Estimated by a model fitted to DFT

crystal; space group; case; theory; result
wurtzite GaN; -; H at an interstitial site immediately neighbouring Be at a site normally held by Ga; ML-estimated HSE06; association energy for Be_Ga(-1) + H_i(+1) → Be_Ga–H_i(0) 1.64 eV
α-quartz SiO2; -; complex of a vacancy on the O site and interstitial Cu; ML-HSE06; complex binding energy, v_O(+2) + Cu_i(+1) → v_O–Cu_i(+3) -1.45 eV
alpha-Al2O3; R-3c; Se on the O site beside Na at an Al site; surrogate HSE06; binding energy (attraction positive) for Na_Al(-1) + Se_O(+2) → Na_Al–Se_O(+1) 3.18 eV
c-In2O3; -; Ca_In-Li_i pair; estimated HSE06; energy gain upon Ca_In(-1) + Li_i(+1) → Ca_In–Li_i(0) 0.56 eV
HfZrO4; Pc; single Be atom replacing Hf in the first coordination shell of the V_Hf defect, an ordered alloy; ML-HSE06; binding energy (attraction positive) for Be_Hf(-2) + v_Hf(-1) → Be_Hf–v_Hf(-3) 0.7 eV
monoclinic HfO2; P21/c; first-neighbour pair formed by Li at an interstitial site and N at an interstitial site; ML-HSE06; energy released by the reaction Li_i(+1) + N_i(+3) → Li_i–N_i(+4) -0.15 eV
zinc-blende GaP; F-43m; Ti at a site normally held by Ga and the Sc_Ga substitutional defect on neighbouring sites; ML-estimated HSE06; E_B (neutral) 0.08 eV
4H-SiC; -; sulfur replacing a carbon atom beside a Ga_C substitution; ML-estimated HSE06; binding energy (positive if they attract) (Ga_C(0) + S_C(+2) → Ga_C–S_C(+2)) 0.24 eV
monoclinic ZrO2; P21/c; C occupying one Zr site paired with Zn substituting for Zr at nearest-neighbour distance; estimated HSE06; energy gain upon C_Zr(-2) + Zn_Zr(-2) → C_Zr–Zn_Zr(-4) 0.03 eV
diamond cubic Si; Fd-3m; complex of an In_Si substitution and palladium replacing a silicon atom; ML-HSE06; complex binding energy with E_F at mid-gap 0.78 eV
zircon-type HfSiO4; -; Sc on Hf's site next to a vacancy of Si; ML-predicted HSE06; association energy for Sc_Hf(+1) + v_Si(0) → Sc_Hf–v_Si(+1) 1.13 eV
zinc-blende ZnTe; -; complex of In in place of one Zn atom and a H_i interstitial; ML-predicted HSE06; binding energy of the complex formed via In_Zn(+1) + H_i(-1) → In_Zn–H_i(0) 0.61 eV
beta-Ga2O3; C2/m; complex of Na occupying one Ga site and a single Hf atom replacing Ga at nearest-neighbour separation; estimated HSE06; complex binding energy, Hf_Ga(+1) + Na_Ga(+1) → Hf_Ga–Na_Ga(+2) -0.05 eV
wurtzite BeO; -; complex of In in place of one Be atom and an O atom at an interstitial site; ML-estimated HSE06; defect-pair binding energy for In_Be(+1) + O_i(0) → In_Be–O_i(+1) 0.09 eV
2H-WS2; P63/mmc; Re on W's site next to interstitial K; ML-predicted HSE06; binding energy associated with Re_W(0) + K_i(+1) → Re_W–K_i(+1) -0.06 eV
zinc-blende InP; -; Hf on In's site next to P on In's site; estimated HSE06; complex binding energy, Hf_In(+1) + P_In(0) → Hf_In–P_In(+1) 0.27 eV
hexagonal La2O3; -; Ba on La's site next to interstitial F; estimated HSE06; neutral complex dissociation energy 0.91 eV
wurtzite AlN; -; complex of Fe substituting for Al and Ti replacing an Al atom; ML-HSE06; charge-neutral pair binding energy 1.01 eV
tetragonal SrTiO3; I4/mcm; vacant O site in the first coordination shell of substitutional K on the Sr site; ML-predicted HSE06; binding energy (positive if they attract) (between neutral defects) 2.94 eV
h-BN; P63/mmc; Mo at a site normally held by B as a nearest neighbour of an extra H atom between lattice sites; ML-predicted HSE06; complex binding energy for total charge +1 2.75 eV
diamond-cubic Ge; -; first-neighbour pair formed by S at a site normally held by Ge and Au occupying one Ge site; surrogate HSE06; charge-neutral pair binding energy 1.83 eV
rhombohedral LaAlO3; -; Sn on the Al sublattice directly beside Na substituting for La; surrogate HSE06; binding energy when E_F lies at the conduction band's bottom 0.15 eV
wurtzite ZnO; P63mc; Re_Zn-Y_Zn pair; ML-estimated HSE06; binding energy at E_F = the conduction band's bottom -0.17 eV
anatase TiO2; -; Cu interstitial as a nearest neighbour of substitutional F on the O site; surrogate HSE06; charge-conserving binding energy for F_O(+1) + Cu_i(+2) → F_O–Cu_i(+3) -0.23 eV